Machine-learning estimates, not calculations

| compound | case | method | binding energy Eb (positive means attraction) for p-type limit, EF = Ev [eV] |
|---|---|---|---|
| Si | As_Si–Ge_Si | ML-estimated HSE06 | -0.01 |